Surrogate-model predictions

When FeCo(110) [Pm-3m] grown on TiSb2(101) [I4/mcm] is calculated with ML-estimated r2SCAN+rVV10, the work of separation is 2.9 J/m².

We ran ML-estimated r2SCAN+rVV10 on ScSb(100) [Fm-3m] grown on WC(10-10) [P-6m2] and found that its work of separation is 1.9 J/m².